Machine-learning estimates, not calculations

surrogate r2SCAN+rVV10 predicts that an orthorhombic In4Te3(010)/cubic InAs(100) junction has a work of separation of 0.44 J/m².

surrogate r2SCAN+rVV10 gives I-42d CuInSe2(101) on I-42d AgGaSe2(101) a work of separation of 0.74 J/m².

surrogate r2SCAN+rVV10 gives a hexagonal Mg(0001)/hexagonal RhTe(10-11) junction a work of separation of 1.95 J/m².

surrogate r2SCAN+rVV10 gives Cmcm AgCuS(010) on P21/c As2S3(010) a work of separation of 0.26 J/m².

surrogate r2SCAN+rVV10 predicts that an orthorhombic Co2Si(100)/rhombohedral RbErO2(10-14) junction (remark: this method failed a lab check: work of separation) has a work of separation of 1.71 J/m².

surrogate r2SCAN+rVV10 gives La(001) on top of Ti-terminated TiB2(0001) (aluminium diboride structure) (remark: this method has passed no lab check, and failed one on pairs that react) a work of separation of 2.63 J/m².

surrogate r2SCAN+rVV10 gives an orthorhombic HfSi(110)/cubic Cu(110) junction a work of separation of 3.21 J/m².

surrogate r2SCAN+rVV10 predicts that a rhombohedral NaYS2(0001)/orthorhombic Ag3PSe4(010) junction has a work of separation of 0.45 J/m².

surrogate r2SCAN+rVV10 gives an orthorhombic Ba3GeO(010)/tetragonal BaMoO4(112) junction a work of separation of 0.91 J/m².

surrogate r2SCAN+rVV10 gives a cubic LaRu2(110)/cubic YPt2(110) junction a work of separation of 3.9 J/m².

surrogate r2SCAN+rVV10 predicts that F-43m AlSb(110) on I-42m Cu2CdSnTe4(001) has a work of separation of 0.39 J/m².

surrogate r2SCAN+rVV10 gives a cubic Na(100)/cubic ScNi2(100) junction a work of separation of 1.27 J/m².

surrogate r2SCAN+rVV10 predicts that a cubic ScPt3(111)/trigonal PtSe2(0001) junction has a work of separation of 1.63 J/m².

surrogate r2SCAN+rVV10 predicts that Ni(111) on top of Mg-terminated MgB2(0001) (aluminium diboride structure) (remark: this method has passed no lab check, and failed one on pairs that react) has a work of separation of 3.55 J/m².

surrogate r2SCAN+rVV10 gives a cubic BaSnO3(110)/cubic GaAs(110) junction a work of separation of 1.44 J/m².

surrogate r2SCAN+rVV10 gives a cubic GaAs(110)/orthorhombic Na3AgO2(110) junction a work of separation of 0.93 J/m².

surrogate r2SCAN+rVV10 gives Pbam Y4C5(100) on Pnma PdGe(011) a work of separation of 2.1 J/m².

surrogate r2SCAN+rVV10 gives a hexagonal AlB2(10-11)/orthorhombic Te2SO7(110) junction (remark: this method failed a lab check: work of separation) a work of separation of 1.12 J/m².

surrogate r2SCAN+rVV10 gives a cubic ScAl3(100)/cubic TiRu(100) junction a work of separation of 5.04 J/m².

surrogate r2SCAN+rVV10 predicts that a rhombohedral Bi4Se3(0001)/orthorhombic NiSb2(110) junction has a work of separation of 0.92 J/m².

surrogate r2SCAN+rVV10 gives a cubic YIr2(110)/hexagonal AlB2(0001) junction a work of separation of 4.66 J/m².

surrogate r2SCAN+rVV10 predicts that a rhombohedral Bi3Se4(0001)/hexagonal Ta2GaC(0001) junction has a work of separation of 3.08 J/m².

surrogate r2SCAN+rVV10 predicts that Fm-3m ZrN(100) on Im-3m Na(110) has a work of separation of 0.65 J/m².

surrogate r2SCAN+rVV10 gives P42/mnm TiO2(100) on Fm-3m SrS(100) a work of separation of 0.42 J/m².

surrogate r2SCAN+rVV10 predicts that Ta(110) on top of TiSi2(111) (C54 structure) (remark: this method has passed no lab check, and failed one on pairs that react) has a work of separation of 4.04 J/m².

surrogate r2SCAN+rVV10 predicts that a cubic VN(100)/cubic Na3OCl(110) junction (remark: this method failed a lab check: work of separation) has a work of separation of 0.63 J/m².

surrogate r2SCAN+rVV10 gives a hexagonal MgMoN2(0001)/TiO2(110) [P4_2/mnm] junction a work of separation of 2.22 J/m².

surrogate r2SCAN+rVV10 gives a tetragonal CuAu(001)/tetragonal Ti5Te4(110) junction a work of separation of 1.55 J/m².

surrogate r2SCAN+rVV10 predicts that a hexagonal MoS2(0001)/cubic CdF2(111) junction has a work of separation of 0.32 J/m².

surrogate r2SCAN+rVV10 predicts that a trigonal Ti2O(0001)/hexagonal Ru2B3(10-11) junction has a work of separation of 5.9 J/m².

surrogate r2SCAN+rVV10 predicts that Sb(0001) on Sc-ended ScB2(11−21) (aluminium diboride structure) (remark: this method has passed no lab check, and failed one on pairs that react) has a work of separation of 1.36 J/m².

surrogate r2SCAN+rVV10 predicts that TiAl(101) on top of CaO(110) (rock salt structure) (remark: this method failed a lab check: a work of adhesion's change between two substrates) has a work of separation of 2.26 J/m².